Machine-learning estimates, not calculations

formula  theory  remark  result
SRO (010)/Cu6Sn5 (001) interface  ML-predicted r²SCAN+rVV10  -  work of interfacial separation 1.7 J/m^2
SrNbO3 (010)/manganese aluminum (001) interface  ML-predicted r²SCAN+rVV10  -  work of interfacial separation 3.1 J/m^2
TmIn3 (100)/LuMg (111) interface  ML-predicted r²SCAN+rVV10  -  work of interfacial separation 2.4 J/m^2
Pm-3n Mo3Ge(100) on I4/m Hf5Te4(100)  ML-predicted r²SCAN+rVV10  -  work of interfacial separation 2.1 J/m^2
P63/mmc Mg(10-11) on Pm-3m YbHg(110)  ML-predicted r²SCAN+rVV10  -  work of interfacial separation 1.6 J/m^2
body-centered cubic tungsten (110)/potassium cuprate(III) (110) interface  ML-predicted r²SCAN+rVV10  this method failed a lab check: work of separation  work of interfacial separation 0.4 J/m^2
Pbam Bi2Al4O9(010) on P-3m1 BaMg2Bi2(10-11)  ML-predicted r²SCAN+rVV10  -  work of interfacial separation 0.7 J/m^2
tantalum (110)/gallium(III) selenide (010) interface  ML-predicted r²SCAN+rVV10  this method failed a lab check: work of separation  work of interfacial separation 2.6 J/m^2
chromium antimonide (0001)/dysprosium dihydride (111) interface  ML-predicted r²SCAN+rVV10  -  work of interfacial separation 1.8 J/m^2
pentavanadium trisilicide (110)/titanium carbide (100) interface  ML-predicted r²SCAN+rVV10  -  work of interfacial separation 3.4 J/m^2
zinc fluoride (100)/cadmium telluride (111)A interface  ML-predicted r²SCAN+rVV10  -  work of interfacial separation 0.4 J/m^2
PmPo (100)/thorium monoselenide (100) interface  ML-predicted r²SCAN+rVV10  -  work of interfacial separation 0.9 J/m^2
MgAu (100)/MgPd (110) interface  ML-predicted r²SCAN+rVV10  -  work of interfacial separation 2.2 J/m^2
niobium disilicide (0001)/trigonal silica (10-10) interface  ML-predicted r²SCAN+rVV10  this method failed a lab check: work of separation  work of interfacial separation 2.5 J/m^2
vanadium (100)/trinickel phosphide (110) interface  ML-predicted r²SCAN+rVV10  -  work of interfacial separation 4.7 J/m^2
Fm-3m YB12(111) on Fd-3m LaPt2(111)  ML-predicted r²SCAN+rVV10  -  work of interfacial separation 4.4 J/m^2
titanium (0001)/tantalum disilicide (0001) (C40 type) interface  ML-predicted r²SCAN+rVV10  this method has passed no lab check, and failed one on pairs that react  work of separation (WoS) 4.7 J/m^2
LaRh2 (110)/FeNi (100) interface  ML-predicted r²SCAN+rVV10  -  work of interfacial separation 3.6 J/m^2
scandium monogermanide (001)/silver gallium sulfide (110) interface  ML-predicted r²SCAN+rVV10  this method failed a lab check: work of separation  work of interfacial separation 1.5 J/m^2
MgPd (110)/platinum diselenide (0001) interface  ML-predicted r²SCAN+rVV10  -  work of interfacial separation 1.2 J/m^2
manganese(II) fluoride (100)/bismuth niobate (010) interface  ML-predicted r²SCAN+rVV10  -  work of interfacial separation 0.3 J/m^2
Fm-3m Tl2PtCl6(111) on R3m InSe(0001)  ML-predicted r²SCAN+rVV10  -  work of interfacial separation 0.3 J/m^2
rhombohedral gallium oxide (0001)/Y6WO12 (10-11) interface  ML-predicted r²SCAN+rVV10  -  work of interfacial separation 2.3 J/m^2
CuAu (110)/titanium monoxide (201) interface  ML-predicted r²SCAN+rVV10  -  work of interfacial separation 2.5 J/m^2
Cr(110) on MoN-ended MoN(11−20) (δ-MoN structure)  ML-predicted r²SCAN+rVV10  this method has passed no lab check, and failed one on pairs that react  work of separation (WoS) 4 J/m^2
PdCoO2 (01-15)/ytterbium (100) interface  ML-predicted r²SCAN+rVV10  -  work of interfacial separation 3.2 J/m^2
Im-3m Na(100) on P63/mmc Cr2AlC(10-10)  ML-predicted r²SCAN+rVV10  -  work of interfacial separation 1 J/m^2
nickel disilicide (111)/titanium trisulfide (10-1) interface  ML-predicted r²SCAN+rVV10  this method failed a lab check: work of separation  work of interfacial separation 0.9 J/m^2
Zr2Ni (110)/lithium bromide (100) interface  ML-predicted r²SCAN+rVV10  this method failed a lab check: work of separation  work of interfacial separation 0.8 J/m^2
TbZn (100)/silica (001) [P4_32_12] interface  ML-predicted r²SCAN+rVV10  this method failed a lab check: work of separation  work of interfacial separation 3.2 J/m^2
SrNbO3 (010)/K2MgH4 (001) interface  ML-predicted r²SCAN+rVV10  this method failed a lab check: work of separation  work of interfacial separation 1.8 J/m^2
yttrium dihydride (110)/CaAg (010) interface  ML-predicted r²SCAN+rVV10  -  work of interfacial separation 1.5 J/m^2